Machine-learning estimates, not calculations

ML-r²SCAN+rVV10 predicts that the F-43m aluminum arsenide (110)/I4/m barium calcium tungstate (110) interface has a work of separation of 1.21 J/m². ML-r²SCAN+rVV10 gives the scandium(0001)–beryllium oxide (11−20) (wurtzite structure) interface (remark: this method failed a lab check: a work of adhesion's change between two substrates) a work of separation of 1.27 J/m². ML-r²SCAN+rVV10 gives the Fm-3m yttrium phosphide (100)/I41md niobium arsenide (103) interface a work of separation of 1.02 J/m². ML-r²SCAN+rVV10 predicts that Immm Nb3B4(101) on Pm-3m TbMg(110) has a work of separation of 3.08 J/m². ML-r²SCAN+rVV10 predicts that the Fm-3m cobalt disilicide (111)/Fd-3m bismuth ruthenate (111) interface has a work of separation of 3.07 J/m². ML-r²SCAN+rVV10 gives the titanium aluminide (101)–sodium fluoride (001) (rock salt structure) interface (remark: this method failed a lab check: a work of adhesion's change between two substrates) a work of separation of 0.47 J/m². ML-r²SCAN+rVV10 gives P4/mbm Mo3B2(110) on I-42d CuInTe2(110) (remark: this method failed a lab check: work of separation) a work of separation of 2.52 J/m². ML-r²SCAN+rVV10 gives the Pm-3m thorium monotelluride (110)/Fm-3m silver(100) interface a work of separation of 1.63 J/m². ML-r²SCAN+rVV10 gives the Fd-3m TiW(110) [bcc (110)]/Fm-3m vanadium dihydride (110) interface a work of separation of 3.8 J/m². ML-r²SCAN+rVV10 gives the Pbcn divanadium carbide (110)/Ia-3 scandium oxide (110) interface (remark: this method failed a lab check: work of separation) a work of separation of 2.93 J/m². ML-r²SCAN+rVV10 predicts that the zirconium(0001)–silica(0001) (quartz structure) interface (remark: this method failed a lab check: a work of adhesion's change between two substrates) has a work of separation of 0.45 J/m². ML-r²SCAN+rVV10 gives the Pm-3m TiTc(111)/P63mc cadmium selenide (0001)A interface (remark: this method failed a lab check: work of separation) a work of separation of 2.52 J/m². ML-r²SCAN+rVV10 predicts that the Fm-3m cobalt disilicide (111)/P63/mmc hafnium(10-11) interface has a work of separation of 4.1 J/m². ML-r²SCAN+rVV10 predicts that the Fd-3m HfMo2(110)/P63/mmc niobium gallium carbide (0001) interface has a work of separation of 4.59 J/m². ML-r²SCAN+rVV10 gives Fm-3m Th(111) on F-43m CdSe(110) (remark: this method failed a lab check: work of separation) a work of separation of 1.71 J/m². ML-r²SCAN+rVV10 predicts that P63/mmc Zr2InN(0001) on P4/mbm Mo3B2(110) has a work of separation of 5.38 J/m².